Note: every value here is a machine-learned estimate of the named method's result; none was calculated or measured. Some random noise has been added.

In the case of the Na_i defect paired with the Si_O substitutional defect at nearest-neighbour distance in tetragonal SrTiO3, the pairing energy (isolated neutral defects minus neutral pair, positive if bound) from ML-predicted HSE06 is 1.30 eV.
For the binding energy (energy released when two neutral defects form a neutral pair) for the 1NN complex of an extra Pd atom between lattice sites with P occupying one O site in α-quartz SiO2, the ML-predicted HSE06 value is about 5.2 eV.
Within the ML-predicted HSE06 approximation, the binding energy (drop in energy from two distant neutral defects to one neutral pair) for a pair of adjacent defects in quartz-type GeO2 comprising the Bi-on-O substitution and the Ti_Ge substitutional defect takes the value -0.2 eV.
In ML-predicted HSE06, the pair binding energy (energy of the isolated neutral defects minus that of the neutral pair) associated with one Pt atom in an interstitial position directly beside Li on the Zr sublattice in ZrO2 (P21/c) is 6.4 eV.
Next is Zn at a site normally held by Zr paired with C occupying one O site at nearest-neighbour distance in monoclinic ZrO2, where ML-predicted HSE06 puts the neutral binding energy (referenced to the two isolated neutral defects, positive if pairing is favoured) at about 2.82 eV.
ML-predicted HSE06 | a pair of adjacent defects in ZnS (F-43m) comprising an interstitial Sc atom and one Fe atom in an interstitial position (remark: all defects neutral) | defect-pair binding energy | about 2.2 eV
The ML-predicted HSE06 data give the pair binding energy (energy of the isolated neutral defects minus that of the neutral pair) for a single Al atom replacing La as a nearest neighbour of Bi substituting for O in La2O3 (P-3m1) as 1.5 eV.
Turning to C at an interstitial site in the first coordination shell of Al at a site normally held by La in hexagonal La2O3 (remark: all defects neutral), the ML-predicted HSE06 defect-defect binding energy amounts to about 2.1 eV.
Our ML-predicted HSE06 estimate of the neutral-state binding energy for H occupying one Mo site paired with Sb on the Mo sublattice at nearest-neighbour distance in monolayer MoTe2 is 1.4 eV.
The defect-defect binding energy that ML-predicted HSE06 assigns to the nearest-neighbour pair of an interstitial vanadium atom and substitutional vanadium on the Ti site in anatase TiO2 (remark: all defects neutral) is about 1.23 eV.
In the case of an interstitial Li atom and substitutional C on the B site in adjacent positions in the zinc-blende BAs lattice, the pairing energy (isolated neutral defects minus neutral pair, positive if bound) from ML-predicted HSE06 is about 0.3 eV.
